## a-Ge0.8Sr0.2O1.617N0.122
ML-r2SCAN with HSE06's shift results
remark: a learned potential made the glass; this method failed a lab check
predicted E_Tauc: 4.1 eV

## Hf3Mo in contact with amorphous alumina
ML-r²SCAN results
remark: a learned potential made the glass
unrelaxed work of adhesion: 3.7 J/m2